A fitted model's guesses for real and hypothetical materials (not first-principles results)

When orthorhombic Sr$_{4}$Co$_{2}$Si$_{4}$IrPt [No. 47] is calculated with ML-r²SCAN, the transport spin polarization P$_{t}$ is 9 %.